Compound, Symmetry, Case, Theory, Remark, Result
BeZn4Cd2HgTe8, #6, temperature: 300, ML-DFT (r2SCAN), -, direction-averaged phonon thermal conductivity of the isotopically pure crystal at 300 K from the Boltzmann transport equation with r2SCAN 2.36 W/m-K
monolayer PdS2 on As(01-12), -, -, ML-r2SCAN+rVV10 with HSE06 band edges, this method failed a lab check, n-type Schottky barrier 0.58 eV
Zn0.75Mg0.25S0.625Se0.375/AlAs on a (001) GaAs substrate, -, -, ML-HSE06 + spin-orbit coupling, this method failed a lab check, conduction band offset (AlAs relative to Zn0.75Mg0.25S0.625Se0.375) 0.08 eV
amorphous Ni70Y20Nb10, -, -, ML-DFT (r2SCAN), a learned potential made the glass, per-atom formation energy -0.19 eV per atom
non-crystalline Sc-doped WO3 (10 cation % Sc), -, -, ML-r2SCAN+rVV10, a learned potential made the glass, density 5.27 g/cm^3
amorphous Se89Zr11 oxide, -, -, ML-r2SCAN+rVV10, a learned potential made the glass, density 4.26 g/cm^3
GaAs/AlAs0.9375P0.0625 on Si0.25Ge0.75(001), -, -, ML-HSE06 + spin-orbit coupling, this method failed a lab check, valence band offset (GaAs relative to AlAs0.9375P0.0625) 0.63 eV
Mo(110) on CaTiO3(100) (orthorhombic perovskite structure), -, -, ML-r2SCAN+rVV10, this method failed a lab check, separation work 1.95 J/m2
Ca8Ga2Ge, #12, -, ML-DFT (r2SCAN), -, estimated VBM–CBM gap 0.00 eV
M-neodymium orthotantalate, -, -, ML-DFT (r2SCAN), 4f levels left out, estimated VBM–CBM gap 4.66 eV
Gd2Fe2O3Se2, #139, -, ML-DFT (r2SCAN), -, CBM effective mass 11.5 m_e
KCoRhSe3, #11, -, ML-DFT (r2SCAN), -, mh 3.2 m_e